Machine-learning estimates, not calculations

As_i in the +1 charge state in Cu2O (cuprite) was studied in estimated r2SCAN, where its diffusion barrier equals 0.72 eV.